Properties predicted by machine learning for possibly hypothetical materials (not first-principles results)

ML-r²SCAN+U predicts that ScAl3In2Ni6O15 (space group Pnnn) has a modulus of rigidity (G) of 92 GPa. ML-DFT-r2SCAN predicts that MgYO4 (space group P21/c) has a modulus of rigidity (G) of 55 GPa. ML-DFT-r2SCAN predicts that B2Ir2PtAu2 (space group C2/m) has a modulus of rigidity (G) of 55 GPa. ML-DFT-r2SCAN predicts that La2Sn2O5 (space group P-4m2) has a modulus of rigidity (G) of 26.5 GPa. ML-r²SCAN+U gives CoTlAsO4 (space group P21) a modulus of rigidity (G) of 15.0 GPa. ML-r²SCAN+rVV10 gives AgK7Si4O12 (space group Pm) a modulus of rigidity (G) of 22.8 GPa. ML-r²SCAN+rVV10 predicts that Ni4Cu9Zn4GeC4 (space group P-1) has a modulus of rigidity (G) of 53 GPa. ML-DFT-r2SCAN gives IrLa2Ge4 (space group P4/nmm) a modulus of rigidity (G) of 44.7 GPa.